Read every value below as a machine-learned estimate of what the stated method would give, not as a calculation or measurement. Some random noise has been added.

Applied to a fluorine-for-germanium substitution paired with a tungsten-for-silicon substitution in zinc blende SiGe (an ordered alloy), estimated HSE06 gives the binding energy (positive if they attract) (between neutral defects) as 2.8 eV.
Checked the estimated r2SCAN+rVV10 relaxed separation work (lower of the values for leaving the impurity on the film or on the substrate) for NiAl(110) on Sc-terminated aluminium diboride-type ScB2(11-21) with 7.2e14 Ti atoms per square centimetre between them (remark: this method has passed no lab check, and failed one on pairs that react) and got 3.5 J/m2.
When a substitutional vanadium atom paired with interstitial Cl in Si is treated with estimated HSE06, the pair binding energy (isolated defects minus complex) for neutral defects is about 1.85 eV.
For a system consisting of zirconium at the boron position complexed with a molybdenum interstitial defect in c-BN, the estimated HSE06 complex binding energy (isolated defects minus complex) for neutral defects is 1.2 eV.
For the Be-Ti pair (Be_Ti–Ti_i) in anatase TiO2 (I41/amd, no. 141), we find the estimated HSE06 pairing energy (neutral defects, positive means attraction) to be about 5.3 eV.
For a system consisting of C occupying one Ge site at the buried interface of Zr3Si2-covered Ge(110) (remark: an idealized interface), the estimated r2SCAN interface segregation energy (lowest-energy interface site minus semiconductor bulk site) is about -1.2 eV.
For the separation energy per unit area (after relaxation, impurity kept on the side that minimizes the energy) of the Rh(111)/Ga2O3(100) (β-gallia type) interface after the addition of an amount of Cl equivalent to 0.56 ML (remark: this method failed a lab check: a work of adhesion's change between two substrates), estimated r2SCAN+rVV10 yields about 0.45 J/m2.
The estimated r2SCAN result for the segregation energy of interstitial Mo in the interfacial region of Ir2Si/SiGe(001) (remark: an idealized interface) is about -1.3 eV.
The value we adopt for the estimated r2SCAN+rVV10 work of separation after relaxation of the Ni(111)/rutile-type RuO2(110) junction incorporating 2.6 B atoms per square nanometre (remark: this method has passed no lab check, and failed one on pairs that react) is 2.2 J/m2.
Here the work of separation after relaxation for the interface between Au(001) and B-terminated aluminium diboride-type NbB2(0001) containing 4.0e14 atoms/cm² of Zr (remark: this method has passed no lab check, and failed one on pairs that react) is given by estimated r2SCAN+rVV10 as 3.6 J/m2.
If you need the pair binding energy for neutral defects (positive if bound) for Be_{Al}–Cᵢ in zincblende AlAs, estimated HSE06 gives 1.57 eV.
Question: For the TiOs/Si(111) interface with Ta at an interstitial site (remark: an idealized interface), what is the segregation energy (best interface site versus semiconductor bulk, negative values favour pile-up) in estimated r2SCAN? Answer: about -2.85 eV.
For reference, the estimated HSE06 E_b (positive if bound) for neutral pair from neutral constituents for C incorporated on the Si sublattice neighboring La incorporated on the Si sublattice in zinc blende Si0.5Ge0.5 (an ordered alloy) is about 0.6 eV.
Within estimated HSE06, the binding energy of the complex (neutral defects, positive if bound) for the (Crᵢ + Be_{Si}) complex in silicon-I comes to about 2.1 eV.
[estimated r2SCAN] The work of separation after relaxation for a film of Pb(111) on Nb-terminated aluminium diboride-type NbB2(0001) with a sheet density of 6.7e14 F atoms per cm² at the interface (remark: not checked against measurements) is 0.6 J/m2.
With the estimated r2SCAN functional, the segregation energy per dopant atom for the Nb interstitial located at the SiGe(110)/ZrGe (FeB type) boundary (remark: an idealized interface) works out to -1.00 eV.
